1. In2Po2S (C2/m), at 300 K: ML-r²SCAN+rVV10 median τph (heat carriers) 24.9 ps
2. BeHgZn2S4 (#121), at 300 K: ML-r2SCAN meta-GGA median τph (heat carriers) 37.7 ps
3. Co3Al7O13Ge (#161), at 300 K: ML-r²SCAN+U median τph (heat carriers) 19.5 ps
4. GdF3 (#176), at 300 K: ML-r2SCAN meta-GGA median τph (heat carriers) 9.8 ps
5. Sm6MnIn2CuS14 (P2), at 300 K: ML-r2SCAN meta-GGA median τph (heat carriers) 10.6 ps
6. K2Pu3O7 (#2), at 300 K: ML-r2SCAN meta-GGA median τph (heat carriers) 10.0 ps
7. Be4SiP4 (#111), at 300 K: ML-r2SCAN meta-GGA median τph (heat carriers) 29.1 ps
8. Al3AsSe3 (C2/c), at 300 K: ML-r²SCAN+rVV10 median τph (heat carriers) 25.4 ps